Quick answer: CaIr0.62O3Pt0.38 has a room-temperature ML-estimated highest phonon frequency of 710 cm⁻¹.
A: TbY0.08Ho0.92O3 has an ML-estimated band gap energy of 5.81 electronvolts.